Surrogate-model predictions

Formula & Space group & Case & Theory & Remark & Result \\
\hline
zinc-blende ZnSe & - & As_Se–V_Se complex, q = -1 & ML-HSE06 & - & hopping barrier for long-range diffusion 2.39 eV \\
ZrO2 & - & interstitial Al with charge -1, monoclinic & ML-predicted HSE06 & - & migration barrier 2.19 eV \\
HfZrO4 & Pc & Ta_Zr-V_Hf complex, an ordered alloy & surrogate HSE06 & shallow levels aren't counted & position of the -3/-4 level above the VBM 5.35 eV \\
zinc-blende GaAs & - & one Cu atom in an interstitial position immediately neighbouring one O atom in place of a host As atom & ML-HSE06 & - & binding energy (positive if they attract) (O_As(-1) + Cu_i(+1) → O_As–Cu_i(0)) 1.06 eV \\
diamond-cubic Ge & Fd-3m & B replacing a Ge atom paired with interstitial Ni & ML-HSE06 & - & binding energy (attraction positive) for B_Ge(-1) + Ni_i(0) → B_Ge–Ni_i(-1) 0.18 eV \\
bulk 2H-MoS2 & - & Li_Mo-Mg_Mo pair & ML-HSE06 & shallow levels aren't counted & -1/-2 level below the conduction band minimum 0.64 eV \\
2H-WS2 & - & one Zr atom in place of a host W atom adjacent to the Zr_W substitutional defect & estimated HSE06 & - & association energy for Zr_W(-1) + Zr_W(0) → Zr_W–Zr_W(-1) 0.34 eV \\
alpha-quartz silica & - & complex formed by vanadium in an interstitial position and potassium in an interstitial position & ML-estimated HSE & shallow levels aren't counted & transition level above valence band (+2/+1) 4.23 eV \\
wurtzite ZnO & - & F at a site normally held by O and a single O interstitial on neighbouring sites & estimated HSE06 & - & binding energy (positive if they attract) (Fermi level at mid-gap) 0.17 eV \\
orthorhombic YF3 & - & interstitial Sn atom with charge +4 & surrogate HSE06 & - & rate-limiting migration barrier 2.09 eV \\
zinc-blende AlAs & - & single Mg atom replacing Al as a nearest neighbour of a single O atom replacing As & ML-HSE06 & shallow levels aren't counted & ε(-1/-2) above the valence band maximum 1.84 eV \\
bixbyite In2O3 & - & nearest-neighbor pair of an extra, interstitial Fe atom and Hf on the In site & ML-estimated HSE06 & - & binding energy (positive if they attract) (between neutral defects) 0.01 eV \\